Machine-learning estimates, not calculations

surrogate HSE06 predicts that the V(N)–Ti(B) center in c-boron nitride (remark: shallow levels aren't counted) has a double acceptor level (1−/2−) above E_v of 5.33 eV.
estimated HSE06 gives the Cᵢ–Te(O) center in sapphire (alumina) (remark: shallow levels aren't counted) an acceptor level (0/1−) above E_v of 5.37 eV.
ML-predicted HSE06 predicts that the Mn(Zr)–B(Zr) center in m-zirconia (remark: shallow levels aren't counted) has a double acceptor level (1−/2−) above E_v of 2.12 eV.
ML-estimated HSE06 gives the W(Hf)–C(Hf) center in orthorhombic hafnium oxide (HfO₂) (Pca2₁) (remark: shallow levels aren't counted) a transition level (5−/6−) above E_v of 5.5 eV.
estimated HSE06 predicts that the La(Si)–Ge(Si) center in hafnon (hafnium silicate) (remark: shallow levels aren't counted) has a double acceptor level (1−/2−) above E_v of 6.79 eV.
estimated HSE06 predicts that the Mnᵢ–Sn(Zn) center in sphalerite (zinc sulfide) (remark: shallow levels aren't counted) has a donor level (1+/0) above E_v of 2.72 eV.
estimated HSE06 predicts that the Liᵢ–C(O) center in low quartz (silica) (remark: shallow levels aren't counted) has a donor level (1+/0) above E_v of 3.28 eV.
surrogate HSE06 predicts that the O(N)–Mo(Al) center in aluminum nitride (AlN) (remark: shallow levels aren't counted) has a double acceptor level (1−/2−) above E_v of 5.15 eV.
estimated HSE06 predicts that the Ti(Si)–Au(Si) center in 3C-silicon carbide (F4̄3m) (remark: shallow levels aren't counted) has an acceptor level (0/1−) above E_v of 0.73 eV.
ML-HSE06 predicts that Mn on Ga's site next to a vacancy of O in beta-Ga2O3 (C2/m) (remark: shallow levels aren't counted) has a transition level (1+/1−) above E_v of 3.24 eV.
surrogate HSE06 gives N on O's site next to interstitial F in HfZrO4 (Pc) (an ordered alloy) (remark: shallow levels aren't counted) a transition level (0/2−) above E_v of 2.4 eV.
estimated HSE06 predicts that the Beᵢ–Cl(N) center in gallium nitride (GaN) (remark: shallow levels aren't counted) has a transition level (2+/0) above E_v of 3.06 eV.
ML-HSE06 gives the N(O)–B(Y) center in cubic yttrium oxide (remark: shallow levels aren't counted) a transition level (4+/3+) above E_v of 1.1 eV.
surrogate HSE06 gives the Beᵢ–Ge(Si) center in silicon (Si) (remark: shallow levels aren't counted) a transition level (2+/0) above E_v of 0.49 eV.
ML-predicted HSE06 predicts that the Te(O)–C(O) center in zinc oxide (ZnO) (remark: shallow levels aren't counted) has an acceptor level (0/1−) above E_v of 2.25 eV.
ML-estimated HSE06 predicts that the Hᵢ–Ge(Si) center in zinc-blende GeSi (an ordered alloy) (remark: shallow levels aren't counted) has a transition level (1+/1−) above E_v of 0.49 eV.
ML-HSE06 predicts that In on Sc's site next to N on O's site in cubic Sc2O3 (Ia-3) (remark: shallow levels aren't counted) has a transition level (2+/0) above E_v of 1.87 eV.
surrogate HSE06 predicts that the Zn(La)–Sr(La) center in rhombohedral perovskite lanthanum aluminate (remark: shallow levels aren't counted) has a double acceptor level (1−/2−) above E_v of 0.75 eV.
ML-estimated HSE06 predicts that the Naᵢ–Ti(Al) center in aluminum arsenide (AlAs) (remark: shallow levels aren't counted) has a donor level (1+/0) above E_v of 1.47 eV.
ML-estimated HSE06 gives the Nb(Zn)–Ag(Zn) center in zinc telluride (ZnTe) (remark: shallow levels aren't counted) an acceptor level (0/1−) above E_v of 1.56 eV.
ML-HSE06 predicts that the Pd(Ge)–In(Ge) center in germanium (Ge) (remark: shallow levels aren't counted) has a double acceptor level (1−/2−) above E_v of 0.75 eV.
ML-HSE06 gives Mg on Ga's site next to interstitial Mn in zinc-blende GaP (F-43m) (remark: shallow levels aren't counted) a donor level (1+/0) above E_v of 0.91 eV.